Estimates for ideal, clean interfaces

hexagonal Ta5N6(0001) on hexagonal Nb4AlC3(0001)
functional: ML-estimated r2SCAN+rVV10
interfacial work of separation: 2.63 J/m2

hexagonal LiPd(0001) on hexagonal Sr(0001)
functional: ML-estimated r2SCAN+rVV10
interfacial work of separation: 2.58 J/m2

cubic BaMoO3(110) on cubic ZrC(100)
functional: ML-estimated r2SCAN+rVV10
interfacial work of separation: 1.52 J/m2

trigonal Co2AlSi2(01-11) on hexagonal Zr(0001)
functional: ML-estimated r2SCAN+rVV10
interfacial work of separation: 3.94 J/m2

Fm-3m Ni(111) on C2/c Ta2O5(100)
functional: ML-estimated r2SCAN+rVV10
remark: this method failed a lab check: work of separation
interfacial work of separation: 1.18 J/m2

cubic Mo3Si(110) on cubic NaCl(110)
functional: ML-estimated r2SCAN+rVV10
remark: this method failed a lab check: work of separation
interfacial work of separation: 1.01 J/m2

tetragonal CoPt(001) on cubic YZn(111)
functional: ML-estimated r2SCAN+rVV10
interfacial work of separation: 3.91 J/m2

Pm-3m YbPd(111) on P-3m1 HfS2(0001)
functional: ML-estimated r2SCAN+rVV10
remark: this method failed a lab check: work of separation
interfacial work of separation: 1.34 J/m2

P-3m1 Ti2O(10-10) on P63/mmc C(0001)
functional: ML-estimated r2SCAN+rVV10
interfacial work of separation: 1.51 J/m2

trirutile MgSb2O6(001) on orthorhombic Na2PtO2(001)
functional: ML-estimated r2SCAN+rVV10
interfacial work of separation: 1.57 J/m2

Fm-3m CoSi2(111) on P63mc ZnS(0001)A
functional: ML-estimated r2SCAN+rVV10
remark: this method failed a lab check: work of separation
interfacial work of separation: 1.32 J/m2

bcc W(111) on cubic LaB6(111)
functional: ML-estimated r2SCAN+rVV10
interfacial work of separation: 3.13 J/m2

hexagonal Ta2AlC(0001) on β-YSF(0001)
functional: ML-estimated r2SCAN+rVV10
remark: this method failed a lab check: work of separation
interfacial work of separation: 1.3 J/m2

Cmcm V2B3(111) on R-3m Bi2Se3(0001)
functional: ML-estimated r2SCAN+rVV10
remark: this method failed a lab check: work of separation
interfacial work of separation: 0.75 J/m2

cubic ScPt3(100) on cubic ZrC(100)
functional: ML-estimated r2SCAN+rVV10
interfacial work of separation: 3 J/m2

Pm-3m CoAl(110) on P4/mmm NbIr(100)
functional: ML-estimated r2SCAN+rVV10
interfacial work of separation: 5.04 J/m2

cubic TaN(100) on tetragonal TaAs(103)
functional: ML-estimated r2SCAN+rVV10
interfacial work of separation: 2.08 J/m2

tetragonal Zr3Si(100) on cubic PdCu3(110)
functional: ML-estimated r2SCAN+rVV10
interfacial work of separation: 4.05 J/m2

rhombohedral LiPb(11-20) on orthorhombic InS(100)
functional: ML-estimated r2SCAN+rVV10
remark: this method failed a lab check: work of separation
interfacial work of separation: 0.52 J/m2

cubic RuAl(110) on CsCl-type LiTl(110)
functional: ML-estimated r2SCAN+rVV10
interfacial work of separation: 2.4 J/m2

monoclinic Nb2Se(100) on hexagonal Re(10-10)
functional: ML-estimated r2SCAN+rVV10
interfacial work of separation: 3.05 J/m2

orthorhombic ScGe2(021) on cubic NiAl(110)
functional: ML-estimated r2SCAN+rVV10
interfacial work of separation: 2.42 J/m2

Fm-3m HfN(100) on Pnma LaScO3(001)
functional: ML-estimated r2SCAN+rVV10
remark: this method failed a lab check: work of separation
interfacial work of separation: 2.26 J/m2

Pnnm PtGe2(110) on Pm-3m RuAl(110)
functional: ML-estimated r2SCAN+rVV10
interfacial work of separation: 3.08 J/m2

tetragonal Ni3P(101) on cubic TmAu(111)
functional: ML-estimated r2SCAN+rVV10
interfacial work of separation: 3.13 J/m2

rhombohedral GeTe(11-20) on cubic BaSnO3(100)
functional: ML-estimated r2SCAN+rVV10
interfacial work of separation: 1.03 J/m2

L21 Co2FeAl(110) on orthorhombic PtSi(011)
functional: ML-estimated r2SCAN+rVV10
interfacial work of separation: 3.41 J/m2

interface between Y(0001) and orthorhombic perovskite-structured LaInO3(001)
functional: ML-estimated r2SCAN+rVV10
remark: this method failed a lab check: a work of adhesion's change between two substrates
interfacial work of separation: 4.1 J/m2

cubic TmAu(110) on rhombohedral Pt2Te3(0001)
functional: ML-estimated r2SCAN+rVV10
interfacial work of separation: 1.63 J/m2

Pm-3n Cr3Si(110) on R-3m Sb(0001)
functional: ML-estimated r2SCAN+rVV10
interfacial work of separation: 3.26 J/m2

L12 NbIr3(100) on cubic Mo3Ga(100)
functional: ML-estimated r2SCAN+rVV10
interfacial work of separation: 5.03 J/m2

orthorhombic Sb2S3(100) on orthorhombic CaBr2(010)
functional: ML-estimated r2SCAN+rVV10
interfacial work of separation: 0.22 J/m2